These calculated values have been blurred a little, so none is exact

Formula, Space group, System, Theory, Remark, Result
baddeleyite-type HfO2, -, S on O's site next to interstitial Cu, approximate HSE06, a level of S_O–Cu_i may be missing, binding energy for S_O(+2) + Cu_i(+2) → S_O–Cu_i(+4) -0.41 eV
HfZrO4, Pc, "Al on the Hf sublattice adjacent to the W_Hf substitutional defect, an ordered alloy", approximate HSE06, -, binding energy (positive if they attract) (Al_Hf(-1) + W_Hf(0) → Al_Hf–W_Hf(-1)) 0.03 eV
hexagonal BN, -, N on B's site next to Si on B's site, approximate HSE06, the host may rearrange around N_B–Si_B(0), ε(+1/0) above the valence band maximum 2.35 eV
α-Al2O3, -, nearest-neighbour pair of substitutional La on the Al site and a single O vacancy, approximate HSE06, -, +1/0 charge-state transition energy above the VBM 5 eV
"hafnon, HfSiO4", -, B-on-Si substitution in the first coordination shell of Y at a site normally held by Hf, approximate HSE06, -, transition level below conduction band (0/-1) 5.42 eV
Si2N2O, -, "interstitial Ge atoms, q = 0, orthorhombic", approximate r2SCAN, -, long-range migration barrier (along [0 0 1]) 0.65 eV
wurtzite GaN, -, 1NN complex of the P-on-N substitution with Mn at a site normally held by Ga, approximate HSE06, -, energy released by the reaction Mn_Ga(-1) + P_N(0) → Mn_Ga–P_N(-1) 0.11 eV
molybdenite (MoS2), P63/mmc, F_S-W_Mo complex, approximate HSE06, -, binding energy (positive if they attract) (F_S(+1) + W_Mo(0) → F_S–W_Mo(+1)) -0.24 eV
4H-SiC, -, interstitial N atom and Si occupying one C site on neighbouring sites, approximate HSE06, Si_C–N_i(+3) can rearrange into a lower defect; Si_C–N_i can rearrange into a lower defect; N_i can rearrange into a lower defect, binding energy (Fermi level at the valence band's top) 2.65 eV
silicon, -, Ga at a Si site next to Se replacing a Si atom, approximate HSE06, -, binding energy (positive if they attract) (Ga_Si(-1) + Se_Si(+1) → Ga_Si–Se_Si(0)) 0.92 eV
zinc-blende GaAs, -, first-neighbour pair formed by substitutional S on the As site and the H interstitial, approximate HSE06, -, transition level above valence band (+2/0) 0.5 eV
CdTe, F-43m, "Zr on interstitial sites carrying total charge +4, zinc-blende", approximate r2SCAN, -, migration energy (in all three dimensions) 1.49 eV